Properties predicted by machine learning for materials that may not exist:

Sc-Te-Ta-Y-O-N glass (cation ratio Sc:Te:Ta:Y = 43:44:7:6, N/(N+O) = 0.34)
functional: ML-HSE06
remark: a learned potential made the glass
predicted band gap including tail states: 2.98 eV